# Values estimated by a neural network for possibly hypothetical materials (not simulated directly)

Crystal & Symmetry & Theory & Static relative permittivity \\
\hline
tetragonal K$_5$Gd$_4$Ge$_4$O$_{16}$F & I$\bar{4}$ & ML-DFT-r2SCAN & 11.7 \\
CoTaO4 & P4 & ML-r2SCAN+U and HSE06 & 26.5 \\
orthorhombic CdSnAs$_4$Se$_3$ & Pma2 & ML-DFT-r2SCAN & 13.8 \\
V3As2O9 & P4bm & ML-r2SCAN+U+rVV10 & 9.1 \\
monoclinic NaLiUSe$_4$ & P2$_1$/m & ML-DFT-r2SCAN & 20.0 \\
orthorhombic Eu$_3$Tl$_2$PbBr$_{10}$ & Pbam & ML-HSEsol & 12.1 \\
tetragonal yttrium tantalate (YTaO$_4$) & I4$_1$/a & ML-r2SCAN, with HSE06's ε∞ & 19.0 \\
ErGd$_3$O$_6$ & Ia$\bar{3}$ & ML-r2SCAN, with HSE06's ε∞ & 13.8 \\
cubic Co$_2$BeSe$_4$ & Fd$\bar{3}$m & ML-r2SCAN and HSE06 & 13.1 \\
monoclinic P$_3$SbS$_6$ & P2$_1$/m & ML-r2SCAN+rVV10 & 38.3 \\
orthorhombic ZnGaO$_2$ & Pna2$_1$ & ML-DFT-r2SCAN & 9.9 \\
cubic strontium nitride fluoride (Sr$_2$NF) & Fd$\bar{3}$m & ML-DFT-r2SCAN & 20.8 \\
tetragonal Mn$_2$SeS & P4mm & ML-r2SCAN+rVV10 and HSE06 & 8.5 \\
cubic CdSeS & P2$_1$3 & ML-DFT-r2SCAN & 15.2 \\
rhombohedral ZnAl$_4$As$_4$S & R3m & ML-r2SCANh & 9.9 \\
monoclinic Y$_6$ScGa$_7$P$_8$N$_6$ & Pm & ML-r2SCANh & 17.3 \\
monoclinic NaLiAl$_5$Ga$_5$S$_{16}$ & C2/c & ML-DFT-r2SCAN & 8.8 \\
trigonal SrCa$_3$O$_4$ & P3m1 & ML-r2SCANh & 12.6 \\
Hf(CO3)2 & P21/c & ML-PBEsol+U & 10.0 \\
orthorhombic Sn(NH)$_2$ & P2$_1$2$_1$2$_1$ & ML-DFT-r2SCAN & 7.3 \\
Hg2Cd3Se5 & Cmc21 & ML-PBEsol+U & 14.9 \\
BaCr3Re2PbO13 & P21/m & ML-r2SCAN, with HSE06's ε∞ & 20.5 \\
In4GaN5 & P21 & ML-DFT-r2SCAN & 13.7 \\
triclinic BaSrSi$_4$O$_4$N$_4$ & P1 & ML-DFT-r2SCAN & 11.0 \\
monoclinic arsenic pentaselenide (As$_2$Se$_5$) & C2/m & ML-r2SCAN and r2SCAN+rVV10 & 15.8 \\
cubic ZrBiI$_7$ & Fd$\bar{3}$m & ML-r2SCAN and r2SCAN+rVV10 & 10.7 \\
trigonal Ag$_3$Mg$_2$VO$_6$ & P3$_1$12 & ML-DFT-r2SCAN & 16.4 \\
orthorhombic Na$_3$SbO$_3$N & Pmn2$_1$ & ML-DFT-r2SCAN & 6.26 \\
CuGe2BP4 & P-1 & ML-r2SCAN+rVV10 & 14.6 \\
Sr2ZnTeO6 & P-1 & ML-r2SCAN+U and HSE06 & 16.6 \\
CdMoO2(PO4) & P21/c & ML-r2SCAN+U and HSE06 & 11.2 \\
RaAl4O7 & Pmn21 & ML-DFT-r2SCAN & 10.6 \\